Estimates, from a fitted model

ML-estimated forbidden gap [eV]
K2Y4Ag4S9, 2.45
CoTl2GeTe4, 0.54
GeSb, 0.63
Al₀.₁₉Ga₀.₈₁As, 1.66
Sc₀.₂₅Ga₀.₇₅N, 3.65
Ag₂SrGeSe₄ (I4̄2m, #121), 1.36
LiFeSn₂O₆, 2.53
Sr3Ge(BiSe4)2, 0.93
Hg₇GeTe₅I, 0.81
EuAg2SiS4 (Ama2), 2.31
CaPbO3, 2.32
Bi₂Se₂.₁S₀.₉, 0.40
Sr₂TbInTe₅, 1.38
LiAl₀.₂₉In₀.₇₁Te₂, 1.97
Sr4Hf3O10, 5.74
ErSbPd, 0.22
Zn₀.₉₈Be₀.₀₂GeP₂, 2.01
AgZn₀.₉Mg₀.₁InSe₃, 1.63
InAs₀.₅₈P₀.₄₂, 0.78
YRhO3, 1.83
Ag3As0.94Sb0.06Se3, 1.84
Ag₂RuO₃, 0.83
MgLa₂Te₄, 1.42
GeC0.2Si0.8, 0.92
Ga₂S₆Ag₂Ge, 2.73
Ca2AgCu3O5, 1.79
Na₂SnSeO₆, 3.62
La₂Sb₂TeO₇, 2.83
Dy2Pt2O7, 2.02
GaTlO₂, 3.16
Co₃C₆Cl₁₃, 3.67
V6In3CoO21, 2.10